Crystal  Method  Remark  Work per unit area to separate the interface into two free surfaces [J/m²]
cubic GaSb(110)/hexagonal ZnO(0001)B  ML-r2SCAN+rVV10  this method failed a lab check  1.09
P63mc AlN(0001)B on R-3m GeSb2Te4(0001)  ML-r2SCAN+rVV10  this method failed a lab check  0.68
cubic ScAl₃(110)/cubic InP(110), fit 4  ML-r2SCAN+rVV10  this method failed a lab check  1.70
hexagonal Zn(0001)/tetragonal NbP(001), fit 3  ML-r2SCAN+rVV10  this method failed a lab check  3.20
cubic TbHg(100)/cubic LuS(100)  ML-r2SCAN+rVV10  this method failed a lab check  1.64
R32 Ni3Se2(10-11) on P-3m1 Pr2O2Se(0001)  ML-r2SCAN+rVV10  this method failed a lab check  0.78
tetragonal BiOF(001)/cubic NdS(100)  ML-r2SCAN+rVV10  this method failed a lab check  1.11
Pnma MgB4(100) on P21/c HfO2(10-1)  ML-r2SCAN+rVV10  this method failed a lab check  1.46